{"compound": "AlSb₀.₁₈₇₅As₀.₈₁₂₅/Sn₀.₀₉₃₇₅Si₀.₉₀₆₂₅ interface, strained to Sn (110)", "method": "ML-HSE06 + spin-orbit coupling", "remark": "this method failed a lab check", "VBO (AlAs₀.₈₁₂₅Sb₀.₁₈₇₅ relative to Si₀.₉₀₆₂₅Sn₀.₀₉₃₇₅) [eV]": -0.45}